formula, space group, case, functional, remark, result
KCuZrSeS₂, Cmcm, Zr interstitial, ML-DD-RSH-CAM, further charges may be stable, (+/0) thermodynamic transition level above the valence band edge 1.55 eV
Ca₂Pt₃O₈(0001)/KZnF₃(100) interface, -, -, ML-r2SCAN+rVV10 with HSE06 band edges, -, band offset VBM(Ca₂Pt₃O₈) − VBM(KZnF₃) 2.38 eV
CaAgP(0001)/ZrS₃(001), -, -, ML-r2SCAN+rVV10, this method failed a lab check, interfacial work of separation 0.84 J/m2
monolayer PbI2 on NbN(100), -, -, ML-r2SCAN+rVV10 with HSE06 band edges, this method failed a lab check, n-type SBH 0.09 eV
amorphous Hf58Sr26Zr9Al7 oxide, -, -, ML-r2SCAN, a learned potential made the glass, static relative permittivity εr 16.4
Cs₂KRh(CP)₆(010) surface, P2₁/c, from the bulk band edges, ML-HSE06, -, ionization potential 5.98 eV
"junction between AlₓGa₁₋ₓSb (x = 0.9375) and AlSb, (001) orientation, at the in-plane lattice constant of GaAs", -, -, ML-HSE06 with spin–orbit coupling, this method failed a lab check, band offset VBM(Al₀.₉₃₇₅Ga₀.₀₆₂₅Sb) − VBM(AlSb) 0.04 eV
Gd₂AlSbO₇, Imma, -, ML-r2SCAN, without LO-TO splitting, highest phonon wavenumber at q = 0 (without LO–TO splitting) 791 cm⁻¹
Na₈Ta₂O₉, P1̄, "Na vacancy, at the allowed chemical potentials that minimize its formation energy", ML-r2SCAN with HSE06 band edges, further charges may be stable, formation energy with the Fermi level at midgap 0.30 eV
AuCr(110) surface, Pm3̄m, -, an ML model of the study of adsorption in HSE06 (starting from r2SCAN's structures), -, ΔE_O* (HSE06) -0.20 eV
Sc₅Co₄La, P4/mmm, -, ML-r2SCAN, -, estimated band-gap energy 0.00 eV
RbTl2F3, P4/nmm, -, ML-r2SCAN, -, CBM effective mass 0.51 m₀